Machine-learning estimates, not calculations

ML-predicted HSE gives the C-Ti pair (C_O–Ti_Ge) in tetragonal GeO2 a binding energy of the complex ((C_O–Ti_Ge)[4+] from C_O[4+] + Ti_Ge[0], positive if bound) of 0.17 eV. ML-estimated r²SCAN predicts that diffusion of interstitial Be in bulk 2H-MoS2 (q = 0) has a migration barrier of 0.96 eV. estimated HSE predicts that the F-Fe pair (F_i–Fe_i) in zinc-blende SiGe (space group F-43m, cubic) (an ordered alloy) (remark: shallow levels aren't counted) has a (0/-) acceptor level below the conduction band of 0.23 eV. ML-estimated HSE predicts that the Be-Cu pair (Be_i–Cu_i) in alpha-quartz SiO2 (space group P3_221, trigonal) has a binding energy of the complex ((Be_i–Cu_i)[3+] from Be_i[2+] + Cu_i[+], positive if bound) of -1.59 eV. ML-predicted HSE gives S on O's site next to Zr on In's site in bixbyite In2O3 (space group Ia-3) a binding energy of the complex ((S_O–Zr_In)[5+] from S_O[4+] + Zr_In[+], positive if bound) of -1.31 eV. ML-predicted HSE gives interstitial C next to interstitial F in monoclinic HfO2 (space group P21/c) a binding energy of the complex ((C_i–F_i)[0] from C_i[+] + F_i[-], positive if bound) of 0.97 eV. estimated HSE gives Hf on Al's site next to interstitial Al in wurtzite AlN (space group P63mc) a binding energy of the complex ((Hf_Al–Al_i)[-] from Hf_Al[0] + Al_i[-], positive if bound) of 2.02 eV. estimated HSE gives Al on Sn's site next to C on O's site in rutile SnO2 (space group P42/mnm) (remark: shallow levels aren't counted) a (3+/+) transition level above the valence band of 2.03 eV. estimated r²SCAN gives diffusion of interstitial Sb in cuprite Cu2O (q = +5) a migration barrier of 1.45 eV. surrogate HSE predicts that the Cl-Li pair (Cl_O–Li_Ga) in monoclinic Ga2O3 has a binding energy of the complex (Fermi level at the host's own trapped hole's level, positive if bound) of 0.79 eV. estimated HSE gives the Br-P pair (Br_Si–P_Si) in zinc-blende SiC a binding energy of the complex (Fermi level at the conduction band minimum, positive if bound) of 0.53 eV. ML-estimated HSE gives the La-Re pair (La_Zr–Re_Zr) in monoclinic ZrO2 (remark: shallow levels aren't counted) a (2-/3-) triple acceptor level above the valence band of 4.99 eV. ML-estimated r²SCAN predicts that diffusion of interstitial Hf in zinc-blende GaAs (q = +2) has a migration barrier of 1.68 eV. estimated HSE predicts that diffusion of interstitial vanadium in zinc-blende GaSb (q = 0) has a migration barrier of 0.94 eV. ML-HSE predicts that Te on O's site next to a vacancy of O in wurtzite ZnO (space group P63mc) has a binding energy of the complex ((Te_O–V_O)[2+] from Te_O[0] + V_O[2+], positive if bound) of 0.58 eV. ML-HSE predicts that the Re-Si pair (Re_Al–Si_Al) in α-Al2O3 (remark: shallow levels aren't counted) has a (5+/4+) transition level above the valence band of 0.26 eV. ML-estimated HSE predicts that F on O's site next to K on Sr's site in tetragonal SrTiO3 (space group I4/mcm) has a binding energy of the complex ((F_O–K_Sr)[0] from F_O[+] + K_Sr[-], positive if bound) of -0.09 eV. ML-predicted HSE gives the Li-Mn pair (Li_i–Mn_i) in c-Si (remark: shallow levels aren't counted) a (+/0) donor level below the conduction band of 0.19 eV. ML-estimated HSE predicts that diffusion of interstitial P in ordered ferroelectric HfZrO4 (q = +1) has a migration barrier of 1.14 eV. surrogate HSE predicts that W migration by the vacancy mechanism in GaP (space group F-43m) (zinc-blende, on Ga's site, paired with a vacancy of Ga, charge 0) has a migration barrier of 2.49 eV. ML-predicted HSE predicts that the Te-K pair (Te_N–K_i) in α-GaN has a binding energy of the complex ((Te_N–K_i)[2+] from Te_N[+] + K_i[+], positive if bound) of -0.28 eV. surrogate HSE predicts that the As-In pair (As_O–In_Ti) in anatase (TiO2) (remark: shallow levels aren't counted) has a (4+/2+) transition level above the valence band of 2.4 eV. surrogate HSE gives the Mn-Zn pair (Mn_In–Zn_Ga) in monoclinic indium gallium zinc oxide InGaZnO4 (space group P2/m, monoclinic) (an ordered alloy) a binding energy of the complex (Fermi level at the valence band maximum, positive if bound) of 0.15 eV. estimated HSE gives diffusion of interstitial Au in fluorite-type CaF2 (q = -1) a migration barrier of 1.09 eV.